Estimated by a model fitted to DFT

[estimated HSE06 hybrid DFT] orthorhombic HfO2 (#29), niobium substitutional on hafnium paired with a lanthanum substitutional on hafnium (remark: shallow levels aren't counted): (−2/−3) CTL above the VBM = 5.6 eV
[surrogate HSE06 hybrid DFT] 4H-SiC (#186), interstitial copper atom paired with a silver substitutional on silicon: E_b (energy released on pairing) for Fermi level in the middle of the gap = 1.66 eV